Wherever a method is named below, the value is a machine-learned estimate of what it would give, not a calculation or measurement. Some random noise has been added.

Within ML-estimated HSE06, the pair binding energy (neutral charge states, negative if unbound) for SiGe (F-43m) with interstitial Co sitting right next to substitutional Ag on the Ge site comes to 1.5 eV.
Density functional theory with ML-estimated HSE06 puts the defect binding energy (pair and separate parts all uncharged, positive means bound) for one Pd atom in an interstitial position immediately neighbouring C at an interstitial site in silicon at 1.2 eV.
The interstitial binding energy (relative to the existing neutral cluster and a distant neutral interstitial, positive if bound) that ML-estimated HSE06 assigns to an interstitial Cu atom trapped by the dopant-decorated vacancy TeV in silicon is about 3.73 eV.
The predicted overall cluster binding energy (all species neutral, positive when more stable than the fully separated parts) for the dopant-decorated vacancy GaSn2V in germanium, using ML-estimated HSE06, is about 1.8 eV.
Next is La occupying one Ge site as a nearest neighbour of the C-on-Ge substitution in germanium, where ML-estimated HSE06 puts the neutral complex binding energy at 1.44 eV.
Method: ML-estimated HSE06; property: binding energy; structure: Cd on the Si sublattice adjacent to Cu at an interstitial site in SiGe (F-43m) (remark: all defects neutral); value: 1.3 eV.
For reference, the ML-estimated HSE06 attachment energy (one extra neutral interstitial joining a neutral cluster, positive if bound) for one Ag atom in an interstitial position trapped by a vacancy whose nearest neighbours include three Be in Si is 3.6 eV.
For an interstitial Zn atom held at the dopant-decorated vacancy CV in germanium, we find the ML-estimated HSE06 incremental binding energy (separate cluster and interstitial minus the combined complex, all neutral) to be about 4.9 eV.
The ML-estimated HSE06 result for the trapping energy (energy released when the neutral cluster binds one more neutral interstitial) of the vacancy-dopant cluster Ga3V in Ge (Fd-3m) after capturing B at an interstitial site is 5.3 eV.
Evaluating the binding energy (neutral pair relative to its separate neutral parts, positive if bound) for Ag at a site normally held by Si as a nearest neighbour of Cl substituting for Si in Si with ML-estimated HSE06 gives about 2.5 eV.
Method: ML-estimated HSE06; property: binding energy (energy released when two neutral defects form a neutral pair); structure: Cr substituting for Si and As on the Ge sublattice on neighbouring sites in SiGe; value: 1.9 eV.
ML-estimated HSE06 predicts the defect-pair binding energy (all species neutral, positive for attraction) for N on the Si sublattice directly beside the Sc_i defect in silicon to be 2.4 eV.
The short answer is that the ML-estimated HSE06 interstitial trapping energy for a dopant-vacancy complex of composition Be3V in germanium after capturing interstitial F (remark: all defects neutral) is 3.17 eV.
The table lists the ML-estimated HSE06 interstitial trapping energy (energy before capture minus energy after, neutral charge states throughout) for the dopant-decorated vacancy Sn3V in silicon after capturing one Ni atom in an interstitial position as about 1.7 eV.
The pair binding energy (neutral charge states, negative if unbound) obtained with ML-estimated HSE06 for the Al interstitial immediately neighbouring an interstitial N atom in SiGe, ordered as zinc blende (the real alloy is random) is about 2.8 eV.
In the ML-estimated HSE06 description of one Mo atom in an interstitial position trapped by a complex of one vacancy and three S on adjoining lattice sites in Ge, the interstitial binding energy (relative to the existing neutral cluster and a distant neutral interstitial, positive if bound) is about 2.1 eV.
The ML-estimated HSE06 result for the defect-pair binding energy of Cl occupying one Si site in the first coordination shell of vanadium substituting for Si in silicon (remark: all defects neutral) is 2.3 eV.
